Cs5Tc2Br12 (R-3m), at 300 kelvin by ML-r2SCAN+rVV10 -> isotopically pure lattice thermal conductivity 0.3 W/(m K)
KNaAsPO6 (P21/m), at 300 kelvin by ML-r²SCAN -> isotopically pure lattice thermal conductivity 1.0 W/(m K)